Approximate values: calculated results with some random noise added.

Going by approximate HSE06 hybrid DFT, the trap depth Ec − Et (0/2-) for a scandium–yttrium defect pair (Sc_Zr–Y_Zr) in monoclinic ZrO2 (remark: the host may rearrange around Sc_Zr–Y_Zr(0)) should be 4.07 eV.
For a germanium–hafnium defect pair (Ge_Zr–Hf_Zr) in monoclinic ZrO2 (P21/c), the pairing energy (positive means attraction) for neutral defects at the approximate HSE06 hybrid DFT level of theory is 0.20 eV.
For reference, the approximate r2SCAN+rVV10 with HSE06 band edges EF − Ev at the interface for NiAl(110)/cubic PbTiO3(100) (remark: this method failed a lab check: a barrier's change between two metals on one substrate) is about 2.33 eV.
Approximate HSE06 hybrid DFT puts the trap level Et − Ev (+/0) for La on Hf's site next to interstitial F in monoclinic HfO2 (P21/c) (remark: the host may rearrange around La_Hf–F_i(+1); a lower state of La_Hf–F_i(+1) may be missing; the host may rearrange around La_Hf–F_i(0)) at 0.51 eV.
Checked the approximate r2SCAN meta-GGA activation barrier for migration along the (0 1 0) plane (upper bound) for aluminum diffusing interstitially in ordered ferroelectric HfZrO4 (Pc, triply positive) and got about 3.09 eV.
The EF − Ev at the interface for Pm-3m Pd3Sn(111) on P21 Te2O5(001) (remark: this method failed a lab check: a barrier's change between two metals on one substrate), according to approximate r2SCAN+rVV10 with HSE06 band edges, is 3.0 eV.
[approximate r2SCAN meta-GGA] The E(d = 4.18 Å) − E(nearest pair) for q = 0 (lowest found) for a nitrogen–silicon defect pair (N_O–Si_Sc) in cubic Sc2O3 is 0.75 eV.
The W_sep that approximate r2SCAN+rVV10 assigns to KNdS2(10-14)/ZnSnAs2(110) is about 1.20 J m⁻².
For the pairing energy (positive means attraction) for (V_Zn–V_Zn)^{2-} from V_Zn^{-} + V_Zn^{-} of a vacancy–vacancy defect pair (V_Zn–V_Zn) in sphalerite ZnSe (remark: v_Zn–v_Zn can rearrange into a lower defect), approximate HSE06 hybrid DFT yields about 0.5 eV.
Our approximate r2SCAN meta-GGA estimate of the migration barrier ΔEm in all three dimensions (upper limit) for Zr migration by the interstitial mechanism in TiO2 (P42/mnm, rutile, charge +4) (remark: In r2SCAN a form with the displaced host atom further from the guest, or the host further rearranged, lies up to 0.5 eV below the lowest compact form) is about 1.34 eV.
Approximate r2SCAN meta-GGA predicts the activation energy for diffusion for diffusion of the Re_Ir-V_Ir complex in fcc Ir (Fm-3m) to be about 4.77 eV.
With the approximate HSE06 hybrid DFT functional, the pairing energy (positive means attraction) for neutral defects for B on Ga's site next to Sc on Ga's site in wurtzite GaN (P63mc) works out to about 0.7 eV.
The table lists the approximate HSE06 hybrid DFT interfacial segregation energy relative to bulk In0.5Al0.5P for Cd replacing Al, Ga or In at the interface of In0.5Al0.5P grown on (001) In0.5Ga0.5P (1.55×10¹⁴ per cm²) as -0.07 eV.
The short answer is that the approximate HSE06 hybrid DFT maximum E_saddle among steps that move the dopant for diffusion of the Sc_Hf-V_Hf complex in monoclinic HfO2 (P21/c, net charge -5) (remark: The guest and the vacancy have formal charges of one sign, so they may repel, and be kept together only by the definition) is 2.48 eV.
